A fitted model's guesses for materials that may not exist

Within ML-r2SCAN, Hf6Ta9Nb5In10C10 (Pm) is found to have a lateral contraction ratio ν of 0.255. Within ML-r2SCAN, Y2PdAg (P21/m) is found to have a lateral contraction ratio ν of 0.368. Hf3Sn2AuAl3 (P-62m) was studied in ML-r2SCAN, where its lateral contraction ratio ν equals 0.345. orthorhombic Ga$_{3}$Ge$_{2}$La$_{2}$RuSc (Amm2) was studied in ML-r2SCAN, where its lateral contraction ratio ν equals 0.266. monoclinic Ca$_{5}$ScSe$_{6}$ (C2/m) was studied in ML-r2SCAN+rVV10, where its lateral contraction ratio ν equals 0.222. Within ML-r2SCAN, tetragonal InSn$_{5}$Zn$_{4}$ (P4/mmm) is found to have a lateral contraction ratio ν of 0.421. triclinic Ge$_{6}$Mo$_{3}$O$_{24}$Sn (P1) was studied in ML-r2SCAN+U, where its lateral contraction ratio ν equals 0.232. monoclinic CeCuSi$_{2}$ (P2$_{1}$/m) was studied in ML-r2SCAN, where its lateral contraction ratio ν equals 0.228. Within ML-r2SCAN, La40Zn32In7Pd (P1) is found to have a lateral contraction ratio ν of 0.299. SrSeO4 (I41/a) was studied in ML-r2SCAN, where its lateral contraction ratio ν equals 0.301. monoclinic Al$_{2}$Ba$_{9}$Ga$_{4}$Sb$_{12}$ (Cc) was studied in ML-r2SCAN+rVV10, where its lateral contraction ratio ν equals 0.270. rhombohedral Cl$_{17}$Ga$_{3}$Li$_{5}$Na$_{2}$Tl (R-3c) was studied in ML-r2SCAN+rVV10, where its lateral contraction ratio ν equals 0.300. Within ML-r2SCAN, rhombohedral Ca$_{4}$P$_{6}$RhSi$_{4}$ (R3m) is found to have a lateral contraction ratio ν of 0.262. monoclinic Cd$_{2}$Hf$_{18}$O$_{43}$Sr$_{6}$ (Cm) was studied in ML-r2SCAN, where its lateral contraction ratio ν equals 0.317. Within ML-r2SCAN, Sc3ZnGa3 (C2/m) is found to have a lateral contraction ratio ν of 0.229. Within ML-r2SCAN, Sr2LuBiO6 (C2/m) is found to have a lateral contraction ratio ν of 0.296.